Calculated results with some random noise added

approximate HSE06 gives a nearest-neighbor pair of Ti at an Al site and substitutional C on the O sublattice in α-Al2O3 a transition level above valence band (0/-1) of 4.11 eV.
approximate HSE06 gives a single Au atom replacing Si next to substitutional S on the Si site in silicon an equilibrium binding energy at mid-gap of 2.19 eV.
approximate HSE06 predicts that a N vacancy in β-Si3N4 has a ε(0/-1) above the valence band maximum of 3.21 eV.
approximate HSE06 predicts that lanthanum replacing a hafnium atom in monoclinic HfO2 (remark: the host may rearrange around La_Hf(+1); the host may rearrange around La_Hf(+2)) has a transition level below conduction band (+2/+1) of 5.26 eV.
approximate r2SCAN predicts that the O_Si–V_Si complex in the -2 charge state in SiC (3C, unpaired electrons: 2) (remark: If the spin changes on the way, to 0 unpaired electrons, the barrier in r2SCAN could be as low as 6.79 eV; If the spin changes on the way, to 0 unpaired electrons, the barrier in HSE06 could be as low as 6.85 eV; In r2SCAN, in the smaller cell, this record's own spin lies at only 7.41 eV at the highest saddle of the path with 0 unpaired electrons) has a migration barrier (in all three dimensions) of 8.38 eV.
approximate HSE06 gives lanthanum in place of one zirconium atom beside substitutional calcium on the zirconium sublattice in monoclinic ZrO2 (remark: the host may rearrange around Ca_Zr–La_Zr(-1)) a distance of the -1/-3 level below the conduction band of 3.79 eV.
approximate HSE06 predicts that Fe on Ga's site next to interstitial N in hexagonal GaN has a ε(0/-1) − E_V of 2.64 eV.
approximate HSE06 predicts that the first-neighbour pair formed by the O_i defect and the O_i defect in α-quartz SiO2 has a -1/-2 level, VBM-referenced of 5.08 eV.